NiOs₄Nb₄Sb₃ (221) (P-43m, #215) | ML-r²SCAN | surface energy σ 2.03 J m-2
RbBr (F-43m), (210) surface | ML-r²SCAN+rVV10 | surface energy σ 0.20 J m-2
YK₃H₆ (001) (C2/m, #12) | ML-r²SCAN | surface energy σ 0.22 J m-2
AuSr₈P₅ (114) (I-4, #82) | ML-r²SCAN | surface energy σ 0.71 J m-2
Ba4Ti3O10 (C2/c), (110) surface | ML-r²SCAN | surface energy σ 0.81 J m-2
In₃RhRu₂Zr₃ (21-31) (P-62m, #189) | ML-r²SCAN | surface energy σ 1.62 J m-2
TiGe2N4 (P-1), (011) surface | ML-r²SCAN | surface energy σ 1.44 J m-2
AuV₃Ti₂Ta₂C₄ (103) (Fddd, #70) | ML-r²SCAN | surface energy σ 2.24 J m-2